Surrogate-model predictions for possibly hypothetical materials:

[ML-r2SCAN+rVV10] Ba4AuBi2As2 (C2/m, No. 12): interband ε2 at 1 eV = 3.31
[ML-DFT-r2SCAN] Sc9Al3Hf2 (P1, No. 1): vibrational free energy at 600 K = -145 meV/atom